Surrogate-model predictions

With surrogate r2SCAN+rVV10, we obtain for a lanthanum tristannide (110)/zinc gallate (110) junction (remark: this method failed a lab check: work of separation) a work of separation of 1.5 J/m². With surrogate r2SCAN+rVV10, we obtain for a zirconium trisulfide (001)/iridium trifluoride (10-14) junction a work of separation of 1.6 J/m². Calculations on a titanium monosilicide (001)/cesium sulfide (101) junction with surrogate r2SCAN+rVV10 (remark: this method failed a lab check: work of separation) yield a work of separation of 0.91 J/m². Calculations on a Co₂FeAl(110)/Cs₂HgO₂(110) junction with surrogate r2SCAN+rVV10 (remark: this method failed a lab check: work of separation) yield a work of separation of 1.48 J/m². Calculations on R-3m Bi(01-12) on P63/mmc Ti(10-10) with surrogate r2SCAN+rVV10 yield a work of separation of 2.41 J/m². With surrogate r2SCAN+rVV10, we obtain for a VTc(100)/Ti₈Se₃(20-1) junction a work of separation of 5.29 J/m². With surrogate r2SCAN+rVV10, we obtain for a zirconium digermanide (010)/zinc metatitanate (0001) junction (remark: this method failed a lab check: work of separation) a work of separation of 1.41 J/m². With surrogate r2SCAN+rVV10, we obtain for tantalum hemicarbide (01−12) covered by CuZn(110) (remark: this method has passed no lab check, and failed one on pairs that react) a work of separation of 3.43 J/m². With surrogate r2SCAN+rVV10, we obtain for Fd-3m NdMg2(111) on P63/mmc AlTi4N3(0001) a work of separation of 2.94 J/m². Calculations on P4/mmm CuAu(101) on Pnma Ca2Ge(100) with surrogate r2SCAN+rVV10 (remark: this method failed a lab check: work of separation) yield a work of separation of 1.58 J/m². Calculations on a ruthenium aluminide (111)/yttrium monosilicide (001) junction with surrogate r2SCAN+rVV10 yield a work of separation of 3.9 J/m². Calculations on a CoGa₃(001)/Ba₅Sb₄(201) junction with surrogate r2SCAN+rVV10 (remark: this method failed a lab check: work of separation) yield a work of separation of 1.7 J/m². Calculations on an YIr₂(110)/zinc diarsenide (100) junction with surrogate r2SCAN+rVV10 (remark: this method failed a lab check: work of separation) yield a work of separation of 2.68 J/m². Calculations on a dimolybdenum nitride (001)/LaMg₂(100) junction with surrogate r2SCAN+rVV10 yield a work of separation of 2.76 J/m². With surrogate r2SCAN+rVV10, we obtain for P4/mmm CoPt(101) on F-43m CdTe(110) (remark: this method failed a lab check: work of separation) a work of separation of 1.3 J/m². Calculations on thorium dioxide (110) covered by calcium(001) with surrogate r2SCAN+rVV10 (remark: this method failed a lab check: a work of adhesion's change between two substrates) yield a work of separation of 0.83 J/m². With surrogate r2SCAN+rVV10, we obtain for an iridium(100)/potassium hydride (110) junction (remark: this method failed a lab check: work of separation) a work of separation of 1.81 J/m². Calculations on P-6m2 MoP(10-10) on C2/m CuNbO3(110) with surrogate r2SCAN+rVV10 (remark: this method failed a lab check: work of separation) yield a work of separation of 1.2 J/m². With surrogate r2SCAN+rVV10, we obtain for an indium phosphide (100)/Sr₃Sn₂O₇(100) junction a work of separation of 1.03 J/m². Calculations on a lithium(110)/aluminum tantalate (010) junction with surrogate r2SCAN+rVV10 (remark: this method failed a lab check: work of separation) yield a work of separation of 1.53 J/m². With surrogate r2SCAN+rVV10, we obtain for P4/nmm TaMoN(001) on Im-3m K(100) a work of separation of 0.58 J/m². With surrogate r2SCAN+rVV10, we obtain for a tantalum nitride (10-11) (P-6m2)/calcium metaniobate (100) junction (remark: this method failed a lab check: work of separation) a work of separation of 2.49 J/m². With surrogate r2SCAN+rVV10, we obtain for a titanium(10-10)/Ti₂GaN(0001) junction a work of separation of 4.53 J/m². With surrogate r2SCAN+rVV10, we obtain for a SrCaGe(001)/RbHoSe₂(11-20) junction a work of separation of 0.84 J/m².